Machine-learning estimates, not calculations

Formula, Functional, Remark, Work of separation W_sep [J/m^2]
cubic SrMg(100) on a cubic Ti₂C(100) substrate, ML-predicted r2SCAN+rVV10, -, 1.94
trigonal TiTe₂(0001) on a cubic Li(110) substrate, ML-predicted r2SCAN+rVV10, -, 1.52
hexagonal Ru₇B₃(0001) on a cubic GaP(111)A substrate, ML-predicted r2SCAN+rVV10, this method failed a lab check: work of separation, 3.32
Cd(0001) on VB(111) (CrB structure), ML-predicted r2SCAN+rVV10, "this method has passed no lab check, and failed one on pairs that react", 1.92
cubic MgAg(111) on an orthorhombic BiCuS₂(100) substrate, ML-predicted r2SCAN+rVV10, this method failed a lab check: work of separation, 1.44
tetragonal Hf₂Si(001) on a cubic V(100) substrate, ML-predicted r2SCAN+rVV10, -, 4.79
I4/mmm WSi2(101) on Cmce CoGe2(110), ML-predicted r2SCAN+rVV10, -, 3.06
hexagonal Zn(0001) on a rhombohedral Ni₃C(101̄4) substrate, ML-predicted r2SCAN+rVV10, -, 3.67
P63/mmc PdTe(10-10) on Im-3m W(100), ML-predicted r2SCAN+rVV10, -, 3.21
tetragonal W₅Si₃(100) on a cubic TiRu(100) substrate, ML-predicted r2SCAN+rVV10, -, 3.64
tetragonal CoPt(100) on a hexagonal HfB₂(0001) substrate, ML-predicted r2SCAN+rVV10, -, 5.72
cubic Nb₃Au(100) on a tetragonal W₂B(101) substrate, ML-predicted r2SCAN+rVV10, -, 5.23
rhombohedral B(101̄1) on a cubic GaSb(111)A substrate, ML-predicted r2SCAN+rVV10, -, 1.82
cubic ZnTe(110) on a cubic CaSe(100) substrate, ML-predicted r2SCAN+rVV10, -, 0.39
tetragonal Pd₄Se(100) on a tetragonal FePt(001) substrate, ML-predicted r2SCAN+rVV10, -, 4.22
cubic SrO(100) on a cubic C(110) substrate, ML-predicted r2SCAN+rVV10, -, 0.61
cubic V(111) on a hexagonal Ti₂InN(0001) substrate, ML-predicted r2SCAN+rVV10, -, 4.3
TiN(001) coating on B-terminated MgB₂(101̄4), ML-predicted r2SCAN+rVV10, "this method has passed no lab check, and failed one on pairs that react", 1.08
Cu(001) coating on Si₂N₂O(110), ML-predicted r2SCAN+rVV10, this method failed its lab check, 1.71
cubic RhSi(110) on a tetragonal PtS(110) substrate, ML-predicted r2SCAN+rVV10, this method failed a lab check: work of separation, 2.01
cubic ScPt₃(111) on a cubic TiTc(111) substrate, ML-predicted r2SCAN+rVV10, -, 4.16
Fm-3m Cu(110) on R32 Ni3S2(10-11), ML-predicted r2SCAN+rVV10, -, 2
cubic YbIn(110) on a cubic YZn(110) substrate, ML-predicted r2SCAN+rVV10, -, 1.91
cubic Pd(110) on a cubic TmTl(110) substrate, ML-predicted r2SCAN+rVV10, -, 3.92
hexagonal Zr₃Al₃C₅(0001) on a monoclinic TaAs₂(201̄) substrate, ML-predicted r2SCAN+rVV10, -, 2.39
cubic YPd₃(111) on a cubic Na(110) substrate, ML-predicted r2SCAN+rVV10, -, 1.4
Rh(111) coating on Nb-terminated NbB₂(0001), ML-predicted r2SCAN+rVV10, "this method has passed no lab check, and failed one on pairs that react", 6.22
La(001) on Li3PO4(110) (lithiophosphate structure), ML-predicted r2SCAN+rVV10, this method failed a lab check: a work of adhesion's change between two substrates, 0.52
orthorhombic Ag₃Sn(001) on a tetragonal In(110) substrate, ML-predicted r2SCAN+rVV10, -, 1.21
tetragonal TiAlN₂(001) [rock salt (100)] on a cubic YPt₃(100) substrate, ML-predicted r2SCAN+rVV10, -, 3.94
Nb(110) coating on V-terminated V₃Si(111), ML-predicted r2SCAN+rVV10, "this method has passed no lab check, and failed one on pairs that react", 4.35
orthorhombic Cu₃Al(100) on an orthorhombic GeSe(100) substrate, ML-predicted r2SCAN+rVV10, this method failed a lab check: work of separation, 0.96